# Approximate values from a learned model (not calculations)

compound & space group & theory & shear modulus G [GPa] \\
\hline
WGaP & Pnma & ML-r²SCAN & 119 \\
Ca2WMoN4 & Pm & ML-r²SCAN & 105 \\
Sr2ScIrO6 & P2_1/c & ML-r²SCAN & 75 \\
La2GePdPt2 & P-3m1 & ML-r²SCAN & 22 \\